Rough figures, taken from calculations and perturbed at random

{"formula": "monoclinic HfO2", "sg": "P2_1/c", "case": "pair made of indium on the hafnium site and strontium on the hafnium site", "xc": "approximate HSE06", "remark": "the host may rearrange around In_Hf–Sr_Hf(+2); the host may rearrange around In_Hf–Sr_Hf(0)", "transition level below conduction band (+2/0) [eV]": 5.28}